Predictions of a model fitted to DFT for materials that may not exist (not calculations).

[ML-r²SCAN+rVV10 with HSE06 band edges] I4/mmm Ba2HfS4(001) on P63mc ZnS(10-10), fit 3: VBO (Ba2HfS4 − ZnS) = 0.02 eV